Estimates, from a fitted model

# ML-estimated Debye temperature [kelvin]; ML-estimated atomic volume [Å³]; ML-estimated modulus of rigidity [GPa]; ML-estimated polycrystalline Young's modulus [GPa]
Al1 N1 V2: 666, 11.56, 119, 290
hexagonal Ce3 Ni7 (space group P63/mmc): 229, 15.81, 29.2, 80
LaSr0.47Ba0.53NiO4: 368, 13.61, 61, 150
Sr3SbP: 246, 33.4, 25.7, 61
B2 C1 Fe2 Y1: 554, 10.98, 89, 230
Cu1 Mn2 O2 P2 Sr2: 314, 16.20, 52, 130
Cu4 In1 Sc1: 347, 14.44, 57, 150
Ca3GaN (space group Cmcm): 374, 22.9, 33.5, 80